Estimates, from a fitted model

compound | ML-estimated Debye temperature [K]
NiZrP = 448
PdCu2Si = 314
WY2B6 = 715
GeB0.06HfFe0.94 = 366
Sm0.92Ho0.08Ni0.68Si3.13 = 482
V0.6Mo1.4Al20.2 (space group Fd-3m) = 453
ScSb2 = 263
Al4C = 629
Te2.5Pt2Sn0.5 = 188
MnAlCrFeCo = 475
AlGeO3 = 622
Mo7Zr = 406
Cs2GeS = 122
tetragonal Co2InGe2 (space group I4/mmm) = 351